| formula | symmetry | case | method | remark | result |
|---|---|---|---|---|---|
| P21/c Ag2SiS3(10-1) on P2/c ScTaO4(010) | - | - | ML-r2SCAN+rVV10 | this method failed a lab check | work of separation 0.5 J m⁻² |
| ZnNi6Fe5 | Cmmm | Fe_Zn + Zn_Fe antisite pair, charge: 0 | ML-DFT-r2SCAN | - | antisite pair formation energy (nearby sites) 0.0 eV |
| Ge42S6Te39Zr13 glass | - | - | ML-r2SCAN+rVV10 | a learned potential made the glass | per-atom formation energy -0.2 eV atom⁻¹ |
| Cu (copper) | P63/mmc | isolated Sc impurity | ML-DFT-r2SCAN | - | solution energy relative to the elemental solute -0.1 eV |
| crystalline Mo3Zr on amorphous Al2O3 | - | - | ML-DFT-r2SCAN | a learned potential made the glass; this method failed a lab check | effective work function 3.9 eV |
| L12 PdPt3 | - | - | ML-DFT-PBEsol | - | E_f 0.0 eV atom⁻¹ |
| Al0.9Mg0.1O1.45/InGaSb2 insulator-semiconductor interface | - | - | ML-r2SCAN with hybrid band edges | a learned potential made the glass; this method failed a lab check | ΔE_c (Al0.9Mg0.1O1.45 minus InGaSb2) 3.0 eV |
| K2AlNiPN2 | Cmcm | - | ML-r2SCAN+rVV10 | - | hole effective mass m_h* 0.9 m0 |
| Li3UV2S6 | C2/m | V migration by the interstitial mechanism, charge: 1, path: the easiest | ML-HSE06 on a learned potential's paths | - | migration energy 1.0 eV |
| Ta0.79Zn0.13Al0.08O2.225 glass | - | - | ML-r2SCAN+rVV10 | a learned potential made the glass | Young's modulus (Y) 94 GPa |
| Mn3CrP8 | P4/n | - | ML-r2SCAN, quasi-harmonic to first order | - | r2SCAN-calculated average linear thermal expansivity at T = 300 K 9 ×10⁻⁶ K⁻¹ |
| Sc2ZrBC3 | Pna21 | - | ML-DFT-r2SCAN | - | modulus of rigidity 105 GPa |
| Al0.3125Ga0.6875As0.0625P0.9375/GaAs interface on In0.125Al0.875P(001) | - | - | ML-HSE06+SOC | this method failed a lab check | valence band step from GaAs to Al0.3125Ga0.6875As0.0625P0.9375 -0.7 eV |
| KAlGeO4 | Pna21 | O vacancy (V_O) | ML-r2SCAN with HSE06 band edges | further charges may be stable | E(+/0) - E_VBM 2.2 eV |
| MnNb9V3B4Mo3C12 | R-3 | - | ML-DFT-r2SCAN | - | incompressibility 283 GPa |
| TaN(110) contact to monolayer ZrNCl | - | - | ML-r2SCAN+rVV10 | - | work of separation without relaxation 1.6 J m⁻² |
| Al0.63B0.37OxNy glass (N/(N+O) = 0.52) | - | - | ML-DFT-r2SCAN | a learned potential made the glass | static dielectric constant 8 |
| Mn4Cu2Sr2N | I4/mmm | - | ML-DFT-r2SCAN | - | estimated band-gap energy 0.0 eV |
| film of crystalline TiWN2 on SiO2 | - | - | ML-DFT-r2SCAN | a learned potential made the glass | ideal work of separation with unrelaxed surfaces 1.1 J m⁻² |
| orthorhombic ScAlO3(100)/SiO2(001) [P41212] heterostructure | - | - | ML-r2SCAN+rVV10 with HSE06 band edges | - | valence band step from SiO2 to ScAlO3 1.0 eV |
| S17Si6Te77 glass | - | - | ML-r2SCAN+rVV10 | a learned potential made the glass | mass per unit volume 5.1 g cm⁻³ |
| CaHfO3/Na0.5K0.5NbO3 interface on K0.5Ag0.5TaO3(001) | - | - | an ML model of a dielectric-dependent hybrid+SOC | this method failed a lab check | valence band step from K0.5Na0.5NbO3 to CaHfO3 -0.4 eV |
| Ba0.3Si0.29Al0.21Y0.2O1.495 glass | - | - | ML-r2SCAN with HSE06's shift | a learned potential made the glass; this method failed a lab check | estimated optical band gap (Tauc) 5.8 eV |
| Ba7Ta7Ga16Fe17F17 | Pm | - | ML-DFT-r2SCAN | - | estimated band-gap energy 0.0 eV |